# ML estimates for materials that may not exist (not calculations)

Nb₃InCa₂O₁₀ [Cm, No. 8] was studied in ML-r2SCAN and HSE06, where its static k value equals 59.

Ca3Cu8O11 [Ama2] was studied in ML-r2SCAN+U, with HSE06's ε∞, where its static k value equals 11.

BTi₂O₅ [Cmc2₁, No. 36] was studied in ML-r2SCAN+U, with HSE06's ε∞, where its static k value equals 15.

Within ML-r2SCAN and r2SCAN+rVV10, Sc₂K₃Cl₉ [R-3c, No. 167] is found to have a static k value of 8.

Sr3ScCoO6 [R-3c] was studied in ML-r2SCAN, where its static k value equals 13.

Within ML-r2SCAN, AgNbHfP₄O₁₅ [P1, No. 1] is found to have a static k value of 10.

Within ML-r2SCAN+U and HSE06, Fe(OH)Br [C2/m] is found to have a static k value of 7.

Within ML-r2SCAN and r2SCAN+rVV10, C₃H₅ClN₂O [P2₁/c, No. 14] is found to have a static k value of 4.3.